Learned estimates of DFT results for possibly hypothetical materials (not simulated directly).

When Ho2AsICl2 (space group P-3m1, no. 164) is calculated with ML-r²SCAN, the VB1–VB2 splitting is 0.02 eV.

When SrMg2F6 (space group P-31m) is calculated with ML-r²SCAN, the VB1–VB2 splitting is 0.00 eV.